Surrogate-model predictions

formula & space group & case & theory & result \\
\hline
alpha-Al2O3 & R-3c & Fe on Al's site next to interstitial Cu & ML-DFT-HSE06 & binding energy (positive if they attract) (between neutral defects) 4.57 eV \\
wurtzite GaN & P63mc & Ta on Ga's site next to Ti on Ga's site & estimated DFT-HSE06 & binding energy (positive if they attract) (Fermi level at the conduction band's bottom) 0.46 eV \\
monoclinic IGZO & P2/m & complex formed by a Zn monovacancy and Ca incorporated on the In sublattice (VZn–CaIn), chemically ordered alloy & ML-DFT-HSE06 & binding energy (positive if they attract) (Fermi level at mid-gap) -0.29 eV \\
rhombohedral LaAlO3 & R-3c & Sr on La's site next to interstitial vanadium (V, which isn't a vacancy) & ML-estimated DFT-HSE06 & binding energy (positive if they attract) (between neutral defects) 4.54 eV \\
o-hafnium oxide & Pca2$_{1}$ & complex formed by a Hf monovacancy and W incorporated on the Hf sublattice (VHf–WHf) & surrogate DFT-HSE06 & binding energy (positive if they attract) (W_Hf(-1) + v_Hf(-4) → W_Hf–v_Hf(-5)) -0.39 eV \\
gallium arsenide & - & complex formed by interstitial vanadium and interstitial Na & surrogate DFT-HSE06 & binding energy (positive if they attract) (Na_i(+1) + vanadium_i(+2) → Na_i–vanadium_i(+3)) -0.44 eV \\
rutile germanium dioxide & - & complex formed by Na incorporated on the Ge sublattice and Be incorporated on the Ge sublattice (NaGe–BeGe) & ML-DFT-HSE06 & binding energy (positive if they attract) (Be_Ge(0) + Na_Ge(0) → Be_Ge–Na_Ge(0)) 1.97 eV \\
3C-SiC & F-43m & Al on C's site next to Sb on Si's site & estimated DFT-HSE06 & binding energy (positive if they attract) (Fermi level at the conduction band's bottom) 0.76 eV \\
rutile tin dioxide & - & complex formed by interstitial vanadium and Si incorporated on the Sn sublattice & surrogate DFT-HSE06 & binding energy (positive if they attract) (Si_Sn(0) + vanadium_i(+2) → Si_Sn–vanadium_i(+2)) 0.92 eV \\
baddeleyite (zirconia) & - & complex formed by Sr incorporated on the Zr sublattice and P incorporated on the O sublattice (SrZr–PO) & ML-DFT-HSE06 & binding energy (positive if they attract) (between neutral defects) 4.08 eV \\
aluminum nitride & - & complex formed by Si incorporated on the N sublattice and C incorporated on the N sublattice (SiN–CN) & ML-estimated DFT-HSE06 & binding energy (positive if they attract) (C_N(0) + Si_N(+1) → C_N–Si_N(+1)) 1.82 eV \\
α-quartz SiO2 & P3221 & Sb on Si's site next to interstitial Cu & ML-estimated DFT-HSE06 & binding energy (positive if they attract) (Sb_Si(0) + Cu_i(+1) → Sb_Si–Cu_i(+1)) 0.65 eV \\
beta-Si3N4 & P63/m & interstitial C next to interstitial O & ML-estimated DFT-HSE06 & binding energy (positive if they attract) (Fermi level at the conduction band's bottom) -0.89 eV \\
2H-MoS2 & P63/mmc & N on S's site next to a vacancy of S & estimated DFT-HSE06 & binding energy (positive if they attract) (N_S(0) + v_S(0) → N_S–v_S(0)) 0.51 eV \\
B4 ZnO & - & B on Zn's site next to N on O's site & surrogate DFT-HSE06 & binding energy (positive if they attract) (B_Zn(+1) + N_O(+2) → B_Zn–N_O(+3)) 0.58 eV \\
monoclinic ordered Hf$_{0.5}$Zr$_{0.5}$O$_{2}$ & Pc & complex formed by Si incorporated on the O sublattice and Mg incorporated on the Hf sublattice (SiO–MgHf), chemically ordered alloy & surrogate DFT-HSE06 & binding energy (positive if they attract) (Mg_Hf(-2) + Si_O(0) → Mg_Hf–Si_O(-2)) 0.58 eV \\
bixbyite In2O3 & Ia-3 & C on O's site next to interstitial Fe & ML-estimated DFT-HSE06 & binding energy (positive if they attract) (C_O(+2) + Fe_i(0) + e⁻ → C_O–Fe_i(+1)) 0.91 eV \\
beta-Ga2O3 & C2/m & Li on Ga's site next to Mo on Ga's site & ML-estimated DFT-HSE06 & binding energy (positive if they attract) (Li_Ga(-1) + Mo_Ga(+2) → Li_Ga–Mo_Ga(+1)) 2.23 eV \\
diamond-cubic Ge & Fd-3m & Sb on Ge's site next to interstitial C & ML-predicted DFT-HSE06 & binding energy (positive if they attract) (Fermi level at the conduction band's bottom) 0.55 eV \\
C & Fd-3m & interstitial Cl next to interstitial K & ML-DFT-HSE06 & binding energy (positive if they attract) (between neutral defects) 2.96 eV \\
silicon & - & complex formed by interstitial Fe and a substitutional Sb impurity (Fe$_{\mathrm{i}}$–Sb$_{\mathrm{Si}}$) & ML-estimated DFT-HSE06 & binding energy (positive if they attract) (Fermi level at the conduction band's bottom) 0 eV \\
cubic boron nitride & F$\bar{4}$3m & complex formed by F incorporated on the N sublattice and F incorporated on the N sublattice (FN–FN) & ML-estimated DFT-HSE06 & binding energy (positive if they attract) (F_N(+2) + F_N(+2) → F_N–F_N(+4)) -2.46 eV \\
zinc-blende InP & F-43m & C on P's site next to interstitial Ni & ML-estimated DFT-HSE06 & binding energy (positive if they attract) (C_P(-1) + Ni_i(+2) → C_P–Ni_i(+1)) 1 eV \\
magnesium oxide & - & complex formed by Zn incorporated on the Mg sublattice and Cl incorporated on the O sublattice (ZnMg–ClO) & estimated DFT-HSE06 & binding energy (positive if they attract) (Cl_O(+1) + Zn_Mg(+1) → Cl_O–Zn_Mg(+2)) -0.01 eV \\